| formula | space group | method | remark | top optical phonon [cm⁻¹] |
|---|---|---|---|---|
| BaAu2GeS4 | I222 | ML-r2SCAN+rVV10 | without LO-TO splitting | 372 |